Properties predicted by machine learning for possibly hypothetical materials.

Mg₄TiN₄ (space group #2), N vacancy; ML-HSE06 (remark: further charges may be stable); (+/0) level relative to the valence band maximum 2.62 eV
interface between Sr(001) and ZrO2-terminated cubic perovskite-type BaZrO₃(001); ML-r²SCAN+rVV10 with HSE06 band edges; barrier height Φ_Bn -0.06 eV
Ir₃Rh–Al₂O₃ interface; ML-r2SCAN (remark: a learned potential made the glass; this method failed a lab check); effective workfunction Φ_eff 4.95 eV
Cs4BaMn2SCl9 (space group C2/m); ML-r²SCAN+U; formation enthalpy -2.07 eV/atom
CuPd(110) on YAlO3(010) (orthorhombic perovskite structure); ML-r²SCAN+rVV10 with HSE06 band edges; barrier height Φ_Bn 4.40 eV
In₃Te₂S₂ (space group #12); ML-r2SCAN (remark: without LO-TO splitting); highest-frequency Γ mode without LO–TO splitting 256 cm⁻¹
GeSb₂Te₄(0001)/ScVO₄(110) heterostructure, coincidence cell 2; ML-r²SCAN+rVV10 with HSE06 band edges; valence band step from the substrate to the film 3.90 eV
Cs₁₂CuAg₅PNb₅Te₂₄ (space group #22); ML-r2SCAN; predicted band-gap energy 0.64 eV